These notes report only estimates from a machine-learned model of what the named methods would give, not calculations or measurements. Some random noise has been added.

Question: For ML WSe₂ containing one Bi atom in place of a host W atom and N at a site normally held by Se as nearest neighbours, what is the pair binding energy (neutral charge states, negative if unbound) in ML-DFT-HSE06? Answer: 1.2 eV.
ML-r2SCAN+rVV10 puts the relaxed work of separation (cost per unit area of detaching the film, with the impurity on the more favourable face) for the Ni(001)/RuO₂(100) (rutile structure) interface with a sheet density of 9.0e14 Mn atoms per cm² (remark: this method has passed no lab check, and failed one on pairs that react) at about 3.2 J m-2.
For reference, the ML-DFT-HSE06 binding energy E$_b$ (neutral defects, > 0 is attractive) for a Li–Pt defect pair ($\mathrm{Li_{i}}$–$\mathrm{Pt_{Si}}$) in zincblende Si$_{0.5}$Ge$_{0.5}$ (ordered alloy) is about 1.4 eV.
Within the ML-DFT-HSE06 approximation, the binding energy (positive if they attract) (between neutral defects) for the C_As–N_As pair in CuAu-I ordered In0.5Ga0.5As (P-4m2, ordered alloy structure) takes the value about -0.09 eV.
[ML-DFT-HSE06] The complex binding energy (neutral pair from neutral constituents, > 0 is attractive) for a pair made of tungsten incorporated on the silicon sublattice and magnesium incorporated on the germanium sublattice in zinc-blende Si0.5Ge0.5 (F-43m, cubic, long-range-ordered alloy) is about 2.0 eV.
We report the ML-DFT-HSE06 binding energy (positive if they attract) (between neutral defects) for the P-vacancy pair (PO–VO) in C-type Y₂O₃ as about 4.76 eV.
This section concerns substitutional Bi on the Si site placed at the amorphous Y₀.₉Hf₀.₁O₁.₅₅-on-SiGe₃(001) interface (remark: an idealized interface; a learned potential made the glass), whose energy of segregation (dopant at the optimal interface site minus dopant in the semiconductor) in ML-DFT-r2SCAN is -0.60 eV.
